Estimates, from a fitted model

Columns: ML-estimated band gap energy [electron-volts]; ML-estimated formation enthalpy [eV/at.]; ML-estimated coefficient of linear thermal expansion [10⁻⁶/K]; ML-estimated bulk modulus [gigapascals]; ML-estimated isotropic shear modulus [GPa]
Ca$_2$PO$_5$ is 5.64 -3.23 11 90 44.7
Mg$_{0.47}$Be$_{0.53}$O is 8.65 -3.13 9 180 129
Ce$_3$WO$_7$ is 1.96 -3.38 10 120 57
AlAs$_{0.02}$Sb$_{0.98}$ is 1.64 -0.26 4.2 57 31.3
Ga$_4$CdSb$_4$O (R3m, rhombohedral) is 0.63 -0.42 8 61 27.5
BaYC4N7 is 4.27 -0.58 12 59 27.0
C$_6$In$_{32}$O$_{21}$ (P31m, trigonal) is 1.39 -1.00 11 90 37.3
ZnGeSb$_2$ is 0.54 -0.08 7.6 57 28.6